Estimated by a model fitted to DFT

At the ML-estimated HSE06 level, Re on C's site next to Ti on Si's site in 4H-SiC shows a fixed-charge binding energy (q = -1) of 1.26 eV.
According to ML-predicted r2SCAN, Br_O with a neighbouring V_O [-1] in monoclinic HfO2 has a long-range migration barrier of 3.55 eV.